Read every value below as a machine-learned estimate of what the stated method would give, not as a calculation or measurement. Some random noise has been added.

We report the estimated r2SCAN best-site segregation energy (interface minus semiconductor interior) for the Ga-on-Ge substitution at the plane of contact between LaPt2 and Ge(111) (remark: an idealized interface) as -0.54 eV.
The estimated HSE06 value of the neutral-state binding energy for a complex of interstitial Cr and a single F atom replacing Ge at nearest-neighbour separation in Ge (Fd-3m) is 2.3 eV.
If you need the complex binding energy (sum of the two neutral formation energies minus that of the neutral pair) for a pair of adjacent defects in monolayer MoSe2 comprising a single W atom replacing Mo and a single Ni adatom, estimated HSE06 gives about 1.5 eV.
Density functional theory with estimated HSE06 puts the trapping energy (energy released when the neutral cluster binds one more neutral interstitial) for interstitial Ag added to the SV complex in germanium at 3.54 eV.
Applied to an extra N atom between lattice sites where V3Ge meets Si(110) (remark: an idealized interface), estimated r2SCAN gives the segregation energy (dopant energy at the best interface site minus that inside the semiconductor) as -1.3 eV.
Property: relaxed interfacial work of separation; system: Fe(110)/BaO-ended cubic perovskite-type BaTiO3(001) with P at 12.6 atoms per nm² between film and substrate (remark: this method failed a lab check: a work of adhesion's change between two substrates); estimated r2SCAN+rVV10 value: 0.88 J/m².
The estimated HSE06 prediction for the interstitial trapping energy of silicon containing Cr at an interstitial site attached to a monovacancy with four Zn substituted in its first shell (remark: all defects neutral) is about 2.2 eV.
The entry for C at an interstitial site at the Si3Ge(001) face beneath a layer of amorphous HfO2 (remark: an idealized interface; a learned potential made the glass) records the estimated r2SCAN solute segregation energy (energy with the dopant at its preferred interface site less that with it in the semiconductor) as about -0.9 eV.
[estimated HSE06] The pairwise binding energy for substitutional Se on the Ge site and the Ag_i defect side by side in SiGe (F-43m) (remark: all defects neutral) is about 0.97 eV.
For Ba at a site normally held by Mo adjacent to a single Cl atom replacing S in monolayer MoS2, estimated HSE06 gives the pair binding energy (neutral charge states, negative if unbound) as 2.00 eV.
In estimated HSE06, the neutral complex binding energy associated with the first-neighbour pair formed by Au at a site normally held by W and a single Zr adatom in monolayer WS2 is 6.7 eV.
If estimated HSE06 is used for the nearest-neighbour pair of Au substituting for Ge and an extra Hf atom between lattice sites in SiGe, ordered as zinc blende (the real alloy is random), the resulting defect binding energy (pair and separate parts all uncharged, positive means bound) is about 2.2 eV.
The estimated r2SCAN result for the solute segregation energy (energy with the dopant at its preferred interface site less that with it in the semiconductor) of a single Sc interstitial placed at the Hf3Ge2-on-Ge(110) interface (remark: an idealized interface) is -2.67 eV.
For reference, the estimated r2SCAN segregation energy (dopant energy at the best interface site minus that inside the semiconductor) for the Ti interstitial at the boundary between Si(001) and a film of VIr (relaxed from COD 2310206) (remark: an idealized interface) is -1.9 eV.
Estimated r2SCAN+rVV10 interfacial work of separation for the In(101)/N-ended tungsten carbide-type TaN(0001) interface with 9.0e14 P atoms per square centimetre (remark: this method has passed no lab check, and failed one on pairs that react): 1.2 J/m².
The table lists the estimated HSE06 defect-pair binding energy for a single S atom replacing As in the first coordination shell of Br at a site normally held by As in AlAs (remark: all defects neutral) as 0.3 eV.
The short answer is that the estimated HSE06 complex binding energy (sum of the two neutral formation energies minus that of the neutral pair) for a pair of adjacent defects in β-Ga2O3 comprising one As atom in place of a host O atom and a single Zn atom replacing Ga is 1.2 eV.
